Machine-learning estimates, not calculations

At the ML-HSE06 level, an O interstitial beside Ba replacing a Hf atom in monoclinic HfO2 (P21/c) (remark: shallow levels aren't counted) shows a ε(0/-2) referenced to the valence band edge of 1.88 eV.